Predictions of a model fitted to DFT for known or invented materials.

When Cs4AgAs2Cl12 (P4/mmm) is calculated with ML-r²SCAN+rVV10, the formation energy from the elements is -1.50 eV per atom.
We ran ML-r²SCAN+rVV10 on Y4Cu2Ru6Rh2Au (Cm) and found that its formation energy from the elements is -0.33 eV per atom.
We ran ML-rev-vdW-DF2 on Sr3Sn2O7 (No. 95) and found that its formation energy from the elements is -2.48 eV per atom.
We ran ML-DFT (r2SCAN) on TaW2N5 (No. 143) and found that its formation energy from the elements is -0.69 eV per atom.
When CaMn2La4O12 (No. 2) is calculated with ML-r²SCAN+U+rVV10, the formation energy from the elements is -2.97 eV per atom.
When Li2HgCl4 (No. 82) is calculated with ML-DFT (r2SCAN), the formation energy from the elements is -1.52 eV per atom.
When Zr3TiSbTe3 (No. 187) is calculated with ML-DFT (r2SCAN), the formation energy from the elements is -0.91 eV per atom.
When Hf6Ta3W8C16 (Imm2) is calculated with ML-DFT (r2SCAN), the formation energy from the elements is -0.54 eV per atom.
We ran ML-DFT (r2SCAN) on K2HgZnI4 (I-42m) and found that its formation energy from the elements is -1.05 eV per atom.
We ran ML-DFT (r2SCAN) on Zr3Nb2Al4GeOs (No. 62) and found that its formation energy from the elements is -0.62 eV per atom.
We ran ML-DFT (r2SCAN) on TaCrZn14 (No. 6) and found that its formation energy from the elements is 0.00 eV per atom.
When Sb2TeC2 (No. 166) is calculated with ML-r²SCAN+rVV10, the formation energy from the elements is 0.23 eV per atom.
When Cr2W3Au (P4mm) is calculated with ML-DFT (r2SCAN), the formation energy from the elements is 0.18 eV per atom.
When InZr2Se4 (Pmm2) is calculated with ML-r²SCAN+rVV10, the formation energy from the elements is -1.33 eV per atom.
We ran ML-DFT (r2SCAN) on RbPd2F5 (No. 74) and found that its formation energy from the elements is -1.87 eV per atom.
When Pt2W4CdIn2 (No. 139) is calculated with ML-DFT (r2SCAN), the formation energy from the elements is -0.06 eV per atom.
We ran ML-DFT (r2SCAN) on PrNb15N16 (No. 229) and found that its formation energy from the elements is -1.17 eV per atom.
When NaMn8Tl7Cu8I40 (No. 166) is calculated with ML-r²SCAN+U+rVV10, the formation energy from the elements is -0.55 eV per atom.
We ran ML-DFT (r2SCAN) on Cs2GeAs2 (No. 72) and found that its formation energy from the elements is -0.57 eV per atom.
We ran ML-r²SCANh on Ge2BAsO5 (P-1) and found that its formation energy from the elements is -1.69 eV per atom.
When TbAuIn (No. 189) is calculated with ML-DFT (r2SCAN), the formation energy from the elements is -0.87 eV per atom.
We ran ML-DFT (r2SCAN) on Na5InGe2 (No. 11) and found that its formation energy from the elements is -0.19 eV per atom.
We ran ML-DFT (r2SCAN) on MoMnPt6 (No. 225) and found that its formation energy from the elements is -0.37 eV per atom.
We ran ML-r²SCAN+rVV10 on Sc(NH3)Br3 (P-1) and found that its formation energy from the elements is -1.20 eV per atom.
We ran ML-DFT (r2SCAN) on Ba2Ga2BiN3 (No. 139) and found that its formation energy from the elements is -0.50 eV per atom.
When HfZrMo4H8C8 (No. 14) is calculated with ML-r²SCAN+rVV10, the formation energy from the elements is -0.25 eV per atom.
We ran ML-DFT (r2SCAN) on Ir4Rh2S6F9 (No. 176) and found that its formation energy from the elements is -1.29 eV per atom.
We ran ML-DFT (r2SCAN) on Ru2RhGa3 (No. 123) and found that its formation energy from the elements is -0.46 eV per atom.
When BaSnS3 (No. 164) is calculated with ML-r²SCAN+rVV10, the formation energy from the elements is -1.30 eV per atom.
We ran ML-DFT (r2SCAN) on CaLa5Rh6 (No. 71) and found that its formation energy from the elements is -0.68 eV per atom.
We ran ML-DFT (r2SCAN) on TaTi7Al3Co11 (No. 1) and found that its formation energy from the elements is -0.45 eV per atom.
When Al2Rh4SnGe (No. 186) is calculated with ML-DFT (r2SCAN), the formation energy from the elements is -0.71 eV per atom.